Estimates for ideal, clean interfaces

formula & method & remark & result \\
\hline
Pm-3m YbHg(100) on Fm-3m NbC(100) & ML-estimated r2SCAN+rVV10 & - & ideal work of separation (W$_{sep}$) 2.1 J m⁻² \\
Al(001)/rock salt-structured SrO(110) interface & ML-estimated r2SCAN+rVV10 & this method failed a lab check: a work of adhesion's change between two substrates & separation work 1.6 J m⁻² \\
tetragonal TiAl(001)/cubic NiMnSb(100) & ML-estimated r2SCAN+rVV10 & - & ideal work of separation (W$_{sep}$) 4.1 J m⁻² \\
SiC(100) (F$\bar{4}$3m)/cubic ScPtSb(110) & ML-estimated r2SCAN+rVV10 & - & ideal work of separation (W$_{sep}$) 3.7 J m⁻² \\
CuPd(110)/shcherbinaite-structured V$_2$O$_5$(001) interface & ML-estimated r2SCAN+rVV10 & this method failed a lab check: a work of adhesion's change between two substrates & separation work 0.9 J m⁻² \\
Be(0001)/tungsten carbide-structured MoC(10$\bar{1}$1) interface & ML-estimated r2SCAN+rVV10 & this method has passed no lab check, and failed one on pairs that react & separation work 4 J m⁻² \\
tetragonal NbRu(101)/matlockite-type BaHCl(001) & ML-estimated r2SCAN+rVV10 & this method failed a lab check: work of separation & ideal work of separation (W$_{sep}$) 0.8 J m⁻² \\
cubic TiIr$_3$(110)/tetragonal NbPd$_3$(112) & ML-estimated r2SCAN+rVV10 & - & ideal work of separation (W$_{sep}$) 4.5 J m⁻² \\
P42/mnm TaO2(101) on I4/mcm Ta2Ni(211) & ML-estimated r2SCAN+rVV10 & - & ideal work of separation (W$_{sep}$) 3.2 J m⁻² \\
trigonal Ti$_2$O(01$\bar{1}$1)/rhombohedral Ba$_3$As$_2$O$_8$(0001) & ML-estimated r2SCAN+rVV10 & this method failed a lab check: work of separation & ideal work of separation (W$_{sep}$) 0.6 J m⁻² \\
P63/mmc Ti(10-11) on Cmce Ga(111) & ML-estimated r2SCAN+rVV10 & - & ideal work of separation (W$_{sep}$) 3.5 J m⁻² \\
hexagonal CuS(0001)/hexagonal TaS$_2$(0001) & ML-estimated r2SCAN+rVV10 & - & ideal work of separation (W$_{sep}$) 0.9 J m⁻² \\